{"formula": "InAlAs2(110) covered by ZrRu", "xc": "ML-r²SCAN", "interface energy [J/m²]": 0.65}
{"formula": "amorphous Ba41In19Te40", "xc": "ML-r²SCAN", "remark": "a learned potential made the glass", "static dielectric constant": 19.1}
{"formula": "Fr2TaTe3O12", "sg": "#166", "case": "(01-12) facet", "xc": "ML-GGA-PBEsol", "surface energy [J/m²]": 0.60}
{"formula": "Ge18S43Sb32Te7 glass", "xc": "ML-r2SCAN+rVV10", "remark": "a learned potential made the glass", "density [g/cm³]": 4.38}